Machine-learning estimates for materials that may not exist (not calculations):

[ML-r2SCAN+rVV10 with HSE06 band edges] InSe monolayer contacted by graphite (remark: this method failed a lab check): n-type Schottky barrier = 0.45 eV
[an ML model of the study of adsorption in HSE06+D4 (starting from r2SCAN's structures)] (10-11) V4Si2CN surface (space group #164): O* adsorption energy ΔE_ads (hybrid DFT, HSE06+D4) = -1.57 eV
[ML-r²SCAN] GeV2O6 (space group C2/c): ion-clamped dielectric constant (r²SCAN) = 5.23
[ML-r2SCAN and r2SCAN+rVV10] HfZr2Se6 (space group #12): static relative permittivity = 36.9
[ML-r²SCAN] KUNbO6 (space group Imma): effective mass of electrons = 25.5 mₑ
[ML-r2SCAN+rVV10 with HSE06 band edges] Li2Ba2US5 (space group #12), v_S (remark: further charges may be stable): E(0/-1) - E_VBM = 2.26 eV
[ML-r2SCAN with HSE06 band edges] KRhO2 (space group #166), C_O (remark: further charges may be stable): E(0/-1) - E_VBM = 1.90 eV
[ML-r²SCAN] Zn in Al at 800 K: ΔG_seg at grain boundaries = -0.16 eV